## Fe3Rh/amorphous HfSiO4 interface
ML-r²SCAN results
remark: a learned potential made the glass; this method failed a lab check
effective work function (EWF): 4.5 eV

## FeSi3/amorphous ZrO2 interface, interfacial oxygen 2 nm⁻²
ML-r²SCAN results
remark: a learned potential made the glass; this method failed a lab check
effective work function (EWF): 4.0 eV

## Ga3Mg/amorphous HfO2 interface
ML-r²SCAN results
remark: a learned potential made the glass; this method failed a lab check
effective work function (EWF): 3.5 eV

## crystalline Hf3Ag on amorphous Al2O3
ML-r²SCAN results
remark: a learned potential made the glass; this method failed a lab check
effective work function (EWF): 3.7 eV